// MnTe0.99S0.01: ML-estimated elastic constant C11 is 41 GPa